Estimates from a network trained on simulations for possibly hypothetical materials:

A nickel interstitial (Ni_i) in NiMoO4 (P2/c, no. 13) was studied in ML-HSE06 (remark: further charges may be stable), where its transition level above valence band (+1/0) equals 3.0 eV.
Within ML-DD-RSH-CAM, a chlorine-site vacancy (VCl) in InTeCl (Pnnm, no. 58) (remark: further charges may be stable) is found to have a transition level above valence band (+1/0) of 2.1 eV.
Interstitial hydrogen (H_i) in CuAlCl4 (P-42c, no. 112) was studied in ML-r²SCAN with HSE06 band edges (remark: further charges may be stable), where its transition level above valence band (+1/0) equals 1.3 eV.
La on Ag's site in AgSbS2 (C2/c) was studied in ML-r²SCAN with HSE06 band edges (remark: further charges may be stable), where its transition level above valence band (+1/0) equals 1.5 eV.
Within ML-r²SCAN with HSE06 band edges, Co on V's site in Zn4V2O9 (P21) (remark: further charges may be stable) is found to have a transition level above valence band (+1/0) of 0.9 eV.
Within ML-DD-RSH-CAM, Se vacancy in Sc2S2Se (R-3m) (remark: further charges may be stable) is found to have a transition level above valence band (+1/0) of 2.0 eV.
Within ML-DD-RSH-CAM, a germanium interstitial (Ge_i) in orthorhombic Ca2Ge (remark: further charges may be stable) is found to have a transition level above valence band (+1/0) of 0.2 eV.
Within ML-r²SCAN with HSE06 band edges, Ca on Te's site in TeS3 (R-3c) (remark: further charges may be stable) is found to have a transition level above valence band (+1/0) of 0.3 eV.
Within ML-HSE06, nitrogen on the oxygen site (NO) in NaLa(SO4)2·H2O (P3121, no. 152) (remark: further charges may be stable) is found to have a transition level above valence band (+1/0) of 1.6 eV.
Within ML-DD-RSH-CAM, oxygen on the nitrogen site (ON) in Al27As26N (P1, no. 1) (remark: further charges may be stable) is found to have a transition level above valence band (+1/0) of 1.7 eV.
Within ML-HSE06, interstitial Te in Ca2Mg6ZnCd3Te12 (Cm) (remark: further charges may be stable) is found to have a transition level above valence band (+1/0) of 0.4 eV.
A tellurium-site vacancy (VTe) in Li4P2Te6 (P-3m1, no. 164) was studied in ML-DD-RSH-CAM (remark: further charges may be stable), where its transition level above valence band (+1/0) equals 0.2 eV.